Surrogate-model predictions for known or invented materials (not first-principles results).

Calculations on amorphous Fe49Co39B12 with ML-DFT (r2SCAN) (remark: a learned potential made the glass) yield a density of 7.94 g/cm³.